Properties predicted by machine learning for materials that may not exist (not simulated directly):

bismuth(0001)/yttrium orthoaluminate (001) (orthorhombic perovskite type) interface
functional: ML-r²SCAN+rVV10 with HSE06 band edges
electron barrier: 3.82 eV

Au2V4O2N in P-3m1
functional: ML-r2SCAN
estimated band gap: 0.00 eV